Estimates for ideal, clean interfaces

La (100) [Fm3̄m] on a Pd₂Si (112̄1) [P6̄2m] substrate by ML-estimated r²SCAN+rVV10 → separation work 2.82 J/m²
Sn (100) [I4₁/amd] on a Zr₃Te (110) [I4̄] substrate by ML-estimated r²SCAN+rVV10 → separation work 3.02 J/m²